Estimates, from a fitted model

Columns: ML-estimated C_11 [GPa]; ML-estimated hardness [gigapascals]; ML-estimated formation enthalpy [eV/atom]
FeTiV is 260 7.7 -0.21
BaSmF$_{5}$ is 100 2.2 -4.30
HfAlNi$_{12}$Au is 260 4.6 -0.26
Ga2Mo is 230 5.7 -0.17
Ga$_{0.87}$Y$_{0.13}$Sb is 90 4.2 -0.31
Rb$_{6}$CaZr$_{3}$Cl$_{20}$ is 27 1.0 -2.32
Nb$_{4}$Si$_{2.67}$Sn$_{0.01}$ is 380 14 -0.67
FNb is 220 5.3 -1.60
BrCl is 11 0.46 -0.12
LiSrF3 is 130 1.5 -3.83
Cd2.925Ca0.081Mg0.069Ni1.9Si2.95Sn0.05O12 is 220 9 -2.23
ErMg12Fe4 is 100 2.9 0.01
DyFeCo$_{3}$B is 240 8 -0.35
F2 is 6.3 0.52 -0.22
Mg$_{0.8}$Mn$_{0.2}$O is 290 7.5 -2.88
Ge$_{3}$Yb is 130 2.9 -0.45
Ni$_{0.07}$Mn$_{0.93}$ is 160 5.7 -0.06
FeRh6Si3 is 310 8 -0.71
Ca$_{3}$In$_{2}$F$_{12}$ is 130 2.1 -3.53
As2Fe4O9 is 170 5.0 -1.56
BaY4S7 is 100 3.5 -2.40
K$_{0.58}$Cs$_{0.42}$Cl is 38 0.14 -2.28
InNbV$_{0.96}$W$_{0.04}$ is 220 3.9 -0.06
Ce$_{0.5}$V$_{0.5}$ is 71 1.5 0.03
Mg$_{0.87}$Sn$_{0.13}$ is 66 1.3 -0.10
CrFeZn is 190 4.4 -0.03
Ti$_{3}$Si is 210 12 -0.52
ZnCd is 130 0.36 -0.02
B$_{2}$CCo$_{2}$Gd is 310 11 -0.48
PrGeNiGa$_{3}$ is 150 4.5 -0.60
PCu is 150 4.2 -0.13
IrMnNb is 340 9 -0.39